# ML estimates for known or invented materials (not calculations)

Within ML-r²SCAN, monoclinic La₄Si₃Au₂O₁₅ (Cm, #8) is found to have a predicted bandgap of 2.11 eV.

orthorhombic TlVO₃ (Pbcm, #57) was studied in ML-r²SCAN, where its predicted bandgap equals 3.13 eV.

Within ML-r²SCAN, trigonal GdPtAsO₆ (P312, #149) is found to have a predicted bandgap of 2.78 eV.

monoclinic YZr₄C₄ (Cm, #8) was studied in ML-r²SCAN, where its predicted bandgap equals 0.00 eV.

monoclinic C₈H₆BrN₃O (P2₁/c, #14) was studied in ML-r2SCAN+rVV10, where its predicted bandgap equals 2.86 eV.

Within ML-r2SCAN+rVV10, tetragonal FrCdBr₂Cl (I4/mmm, #139) is found to have a predicted bandgap of 2.42 eV.

Within ML-r2SCAN+rVV10, P2SeS2 (P-3m1) is found to have a predicted bandgap of 0.52 eV.

Within ML-r2SCAN+U+rVV10, tetragonal Al₂RuO₆ (P4₂/mnm, #136) is found to have a predicted bandgap of 0.00 eV.

CuAu2Ga6 (I4/mmm) was studied in ML-r²SCAN, where its predicted bandgap equals 0.00 eV.

orthorhombic TlPuBr₄ (Cmc2₁, #36) was studied in ML-r2SCAN+rVV10, where its predicted bandgap equals 1.01 eV.

Rh6C3Cl2F4 (P-3m1) was studied in ML-r²SCAN, where its predicted bandgap equals 0.00 eV.

trigonal Ca₂MgBe₆N₆ (P-3m1, #164) was studied in ML-r²SCAN, where its predicted bandgap equals 3.13 eV.